# A fitted model's guesses (not first-principles results)

Formula & Symmetry & System & Method & Remark & Result \\
\hline
Rb2TlGa3F12 & R-3m & - & ML-r2SCAN meta-GGA & - & bulk elastic modulus 48.8 GPa \\
Zr2CrNaN4 & Imma & V(N)⁰ center, N-rich & ML-r2SCAN meta-GGA & - & E_f 2.54 eV \\
ScAl3/ZnO(000-1) contact & - & - & ML-r2SCAN meta-GGA & - & specific interfacial energy -5.23 J m-2 \\
amorphous Zr68Co32 oxide & - & - & ML-r2SCAN meta-GGA & a learned potential made the glass & low-frequency dielectric constant 21.5 \\